Machine-learning estimates, not calculations

ML-predicted HSE06 run on 3C-SiC (F-43m), O on C's site next to Sc on Si's site finished: stabilization energy of the pair in O_C(+2) + Sc_Si(-1) → O_C–Sc_Si(+1) = 2.46 eV
surrogate HSE06 run on monoclinic HfO2 (P21/c), Cd on Hf's site next to Li on Hf's site finished: complex binding energy, Cd_Hf(-1) + Li_Hf(-1) → Cd_Hf–Li_Hf(-2) = 0.93 eV
ML-predicted HSE06 run on wurtzite GaN (P63mc), Be_i-Cl_i complex finished: binding energy of the +2 complex = 0.57 eV
ML-r2SCAN run on rutile GeO2, -5 state of Ga_Ge with a neighbouring V_Ge finished: migration barrier = 2.5 eV